Estimated by a model fitted to DFT

The C_O-V_Zr pair in monoclinic ZrO2 was studied in ML-predicted HSE06, where its energy lowering upon pairing, C_O(+6) + v_Zr(-2) → C_O–v_Zr(+4) equals 6.32 eV.

The In_Zn substitutional defect and Fe on the Zn sublattice on neighbouring sites in zinc-blende ZnSe was studied in ML-HSE06, where its binding energy (Fermi level at mid-gap) equals 0.11 eV.